Estimates from a network trained on simulations.

Q: What does ML-RPBE give for the (010) surface of Zr4Zn4Co3Ni [Pmm2]?
A: The E_ads(H) from RPBE is -0.7 eV.

Q: What does ML-BEEF-vdW, on RPBE's structures give for the (1 1 1) surface plane of Sr5InSi2 [No. 140]?
A: The CO adsorption energy (BEEF-vdW) is -1.2 eV.

Task: estimate the ML model of the study of adsorption in HSE06+D4 (starting from r²SCAN+rVV10's structures) result for the (2 0 1) surface plane of InGa2Cu5Ni3W2 [No. 47].
Answer: HSE06+D4 adsorption energy of oxygen -0.9 eV

Task: estimate the ML-RPBE result for the (0 0 1) surface plane of Mn2CrGe6 [No. 21].
Answer: E_ads(O) from RPBE 0.2 eV

Task: estimate the ML model of the study of adsorption in HSE06+D4 (starting from r²SCAN's structures) result for the (11-21) surface plane of YMg2Cu3 [No. 194].
Answer: HSE06+D4 adsorption energy of hydrogen -0.9 eV

Task: estimate the ML-RPBE result for the (001) surface of YZnAl3 [I4mm].
Answer: E_ads(N) from RPBE -1.1 eV

Task: estimate the ML-RPBE result for the (2 0 -1) surface plane of Zr6C3N2 [No. 12].
Answer: energy of adsorption of CO (GGA-RPBE) -2.4 eV

Task: estimate the ML-r²SCAN result for the (0 1 0) surface plane of NaYGaSbO6 [No. 7].
Answer: Cl adsorption energy (r2SCAN) -0.4 eV

Q: What does ML-RPBE give for the (0 0 1) surface plane of Nb3InN [No. 63]?
A: The energy of adsorption of CH3 (GGA-RPBE) is 0.2 eV.

Task: estimate the ML model of the study of adsorption in HSE06 (starting from r²SCAN's structures) result for the (1 3 -1) surface plane of MgSn2O5 [No. 12].
Answer: ΔE_ads(OH) at the HSE06 level 1.6 eV

Q: What does an ML model of the study of adsorption in HSE06 (starting from r²SCAN+rVV10's structures) give for the (1 1 0) surface plane of MnVCl4 [No. 74]?
A: The ΔE_ads(CO) at the HSE06 level is -0.4 eV.

Q: What does an ML model of the study of adsorption in HSE06+D4 (starting from r²SCAN's structures) give for the (1 0 0) surface plane of CuMg(SeO3)2 [No. 12]?
A: The E_ads of OH (HSE06+D4) is 2.2 eV.

Task: estimate the ML model of the study of adsorption in HSE06 (starting from r²SCAN's structures) result for the (0 1 -1) surface plane of Ta2InTe9Pd15W [No. 1].
Answer: H adsorption energy (HSE06) -0.4 eV

Q: What does ML-r²SCAN give for the (1 0 2) surface plane of CdSiAsN [No. 24]?
A: The H2O adsorption energy (r2SCAN) is -1.1 eV.

Q: What does ML-BEEF-vdW, on RPBE's structures give for the (0 2 1) surface plane of Rh4V2S11 [No. 14]?
A: The E_ads(H) from BEEF-vdW is -0.3 eV.

Task: estimate the ML-RPBE result for the (01-12) surface plane of BiPd2InO6 [No. 146].
Answer: E_ads(N) from RPBE 2.0 eV

Q: What does ML-RPBE give for the (1 0 1) surface plane of TmPdSn [No. 62]?
A: The E_ads(N) from RPBE is -0.6 eV.

Q: What does ML-r²SCAN give for the (20-23) surface plane of LiBC [No. 187]?
A: The H adsorption energy (r2SCAN) is -0.7 eV.

Task: estimate the ML model of the study of adsorption in HSE06+D4 (starting from r²SCAN's structures) result for the (100) surface of Zn5Ge12 [P4/mmm].
Answer: E_ads of CO (HSE06+D4) -0.4 eV

Task: estimate the ML-r²SCAN result for the (0001) surface plane of Ti2PtAg3 [No. 194].
Answer: F adsorption energy (r2SCAN) -1.7 eV

Q: What does an ML model of the study of adsorption in HSE06 (starting from r²SCAN's structures) give for the (1 0 0) surface plane of CaCo2As2 [No. 139]?
A: The ΔE_ads(CO) at the HSE06 level is -1.7 eV.

Task: estimate the ML-RPBE result for the (1 1 0) surface plane of Ru2PdZn9 [No. 123].
Answer: E_ads(Cl) from RPBE -0.9 eV

Task: estimate the ML-RPBE result for the (3 1 0) surface plane of Cu4Zn [No. 87].
Answer: E_ads(H) from RPBE -0.1 eV

Task: estimate the ML-RPBE result for the (1 0 0) surface plane of Sc5ZrN4 [No. 10].
Answer: E_ads(H) from RPBE -0.9 eV

Q: What does an ML model of the study of adsorption in HSE06+D4 (starting from r²SCAN's structures) give for the (1 1 0) surface plane of ZrCo3B [No. 221]?
A: The E_ads of CO (HSE06+D4) is -2.8 eV.

Q: What does ML-RPBE give for the (2 1 1) surface plane of Sc2Mn2O7 [No. 227]?
A: The E_ads(Cl) from RPBE is -1.1 eV.

Q: What does ML-r²SCAN give for the (20-25) surface plane of PdGa2O5 [No. 166]?
A: The S adsorption energy (r2SCAN) is -0.1 eV.

Task: estimate the ML model of the study of adsorption in HSE06 (starting from r²SCAN's structures) result for the (0001) surface plane of Ti3Ru4In [No. 166].
Answer: ΔE_ads(CO) at the HSE06 level -2.4 eV

Q: What does ML-RPBE give for the (0 0 1) surface plane of Ag3Bi2Te2 [No. 12]?
A: The E_ads(N) from RPBE is 2.0 eV.

Task: estimate the ML model of the study of adsorption in HSE06 (starting from r²SCAN's structures) result for the (100) surface of LaRh3P2 [Imma].
Answer: H adsorption energy (HSE06) -0.8 eV

Task: estimate the ML model of the study of adsorption in HSE06 (starting from r²SCAN's structures) result for the (0 4 1) surface plane of Mg2Ni5Sn [No. 55].
Answer: ΔE_ads(CH3) at the HSE06 level 0.3 eV

Q: What does ML-RPBE give for the (0 3 1) surface plane of Zn4Re10Ge5Ir6 [No. 38]?
A: The E_ads(Cl) from RPBE is -1.1 eV.